Estimates for ideal, clean interfaces

We ran ML-estimated r2SCAN+rVV10 on pseudobrookite-type Ta3N5(011) with a Ti(0001) overlayer (remark: this method failed its lab check) and found that its work of separation is 3.67 J/m².
When the tetragonal Ir3Si(001)/orthorhombic WP2(010) interface is calculated with ML-estimated r2SCAN+rVV10, the work of separation is 3.38 J/m².
We ran ML-estimated r2SCAN+rVV10 on Ir(001) on TaN(11−20) (ε-TaN structure) (remark: this method has passed no lab check, and failed one on pairs that react) and found that its work of separation is 2.95 J/m².
We ran ML-estimated r2SCAN+rVV10 on the 1T-PtTe2(0001)/body-centered cubic Li(110) interface and found that its work of separation is 1.49 J/m².
We ran ML-estimated r2SCAN+rVV10 on the tetragonal TaTe4(110)/orthorhombic Sc2Se3(001) interface (remark: this method failed a lab check: work of separation) and found that its work of separation is 0.27 J/m².
When the delafossite PtCoO2(0001)/cubic Laves phase PrMg2(111) interface is calculated with ML-estimated r2SCAN+rVV10, the work of separation is 5.35 J/m².
We ran ML-estimated r2SCAN+rVV10 on bismite-type Bi2O3(−101) with a Cd(0001) overlayer (remark: this method failed a lab check: a work of adhesion's change between two substrates) and found that its work of separation is 0.57 J/m².
We ran ML-estimated r2SCAN+rVV10 on the trigonal Tm2O2S(0001)/cubic Rb2O(111) interface and found that its work of separation is 0.45 J/m².
When the hexagonal YSi2(10-11)/cubic NbO(100) interface is calculated with ML-estimated r2SCAN+rVV10, the work of separation is 2.56 J/m².
We ran ML-estimated r2SCAN+rVV10 on the orthorhombic Cu3Sn(100)/FeB-type ZrGe(010) interface and found that its work of separation is 2.25 J/m².
When the cubic TaC(100)/rhombohedral Y2C(0001) interface is calculated with ML-estimated r2SCAN+rVV10, the work of separation is 2.62 J/m².
When the CsCl-type HoMg(100)/tetragonal SrWO4(001) interface is calculated with ML-estimated r2SCAN+rVV10 (remark: this method failed a lab check: work of separation), the work of separation is 2.52 J/m².
When the cubic BeS(100)/tetragonal In2S3(001) interface is calculated with ML-estimated r2SCAN+rVV10, the work of separation is 0.54 J/m².
We ran ML-estimated r2SCAN+rVV10 on the rhombohedral CrGeTe3(0001)/hexagonal BN(0001) interface and found that its work of separation is 0.3 J/m².
We ran ML-estimated r2SCAN+rVV10 on the hexagonal Zr(0001)/hexagonal LaGa2(10-12) interface and found that its work of separation is 2.61 J/m².
When the hexagonal Re(10-10)/face-centered cubic Ag(100) interface is calculated with ML-estimated r2SCAN+rVV10, the work of separation is 3.34 J/m².
We ran ML-estimated r2SCAN+rVV10 on the tetragonal Cu2ZnGeSe4(101)/orthorhombic Na3AgO2(011) interface and found that its work of separation is 1.33 J/m².
When the orthorhombic TiSi(110)/cubic TmMg(100) interface is calculated with ML-estimated r2SCAN+rVV10, the work of separation is 2.86 J/m².
When the cubic Pd3Sn(100)/orthorhombic OsP2(101) interface is calculated with ML-estimated r2SCAN+rVV10 (remark: this method failed a lab check: work of separation), the work of separation is 3.12 J/m².
We ran ML-estimated r2SCAN+rVV10 on Sr-terminated orthorhombic perovskite-type SrZrO3(010) with a TiAl(101) overlayer (remark: this method failed a lab check: a work of adhesion's change between two substrates) and found that its work of separation is 1.09 J/m².
We ran ML-estimated r2SCAN+rVV10 on the orthorhombic LaRhO3(001)/orthorhombic perovskite BaTiO3(010) interface and found that its work of separation is 2.93 J/m².
We ran ML-estimated r2SCAN+rVV10 on ζ-Fe2N-type W2C(101) with a Ti(0001) overlayer (remark: this method has passed no lab check, and failed one on pairs that react) and found that its work of separation is 5.39 J/m².
When the rhombohedral LiPb(10-11)/rhombohedral KBrO3(11-20) interface is calculated with ML-estimated r2SCAN+rVV10 (remark: this method failed a lab check: work of separation), the work of separation is 1.01 J/m².
We ran ML-estimated r2SCAN+rVV10 on the face-centered cubic Ag(110)/tetragonal Ti2N(111) interface and found that its work of separation is 2.53 J/m².
We ran ML-estimated r2SCAN+rVV10 on the orthorhombic Ba2ZnAs2(010)/hexagonal InGaO3(10-12) interface and found that its work of separation is 1.09 J/m².
When the cubic Laves phase YNi2(111)/cubic Pd13Te3(111) interface is calculated with ML-estimated r2SCAN+rVV10, the work of separation is 4.17 J/m².
We ran ML-estimated r2SCAN+rVV10 on the rhombohedral SmSI(0001)/SnSe(100) (Pnma) interface and found that its work of separation is 0.23 J/m².
We ran ML-estimated r2SCAN+rVV10 on Fm-3m ZrC(100) on Fm-3m Rb2O(111) (remark: this method failed a lab check: work of separation) and found that its work of separation is 0.4 J/m².
When calcium hexaboride-type YB6(111) with a Ca(001) overlayer is calculated with ML-estimated r2SCAN+rVV10 (remark: this method has passed no lab check, and failed one on pairs that react), the work of separation is 1.48 J/m².
We ran ML-estimated r2SCAN+rVV10 on Fm-3m PtIn2(111) on C2/c ZnSiO3(100) (remark: this method failed a lab check: work of separation) and found that its work of separation is 1.33 J/m².
When the bct In(001)/cubic Rb2O(110) interface is calculated with ML-estimated r2SCAN+rVV10 (remark: this method failed a lab check: work of separation), the work of separation is 1.05 J/m².
When the rhombohedral ZnCO3(10-14)/hexagonal CdS(11-20) interface is calculated with ML-estimated r2SCAN+rVV10, the work of separation is 0.29 J/m².